Estimates, from a fitted model

# ML-estimated lattice constant a [Å]; ML-estimated atomic volume [Å³ per atom]
rhombohedral GaZnNO [R3̄m]: 3.54 11.84
cubic TaAg₃O₄ [P4̄3m]: 5.97 14.34
tetragonal Nb₃In₂ [I4/mmm]: 5.91 19.33
hexagonal CaTlNi [P6̄2m]: 6.9 21.5
cubic LuNiAs [F4̄3m]: 5.84 17.33
Ti2ZnCdP4 [I-4]: 5.78 20.9
cubic Sr₀.₆La₀.₄Pd₃ [Pm3̄m]: 4.65 18.59
hexagonal In₄₄Ni₅₂Sm₁₅ [P6̄m2]: 6.14 17.63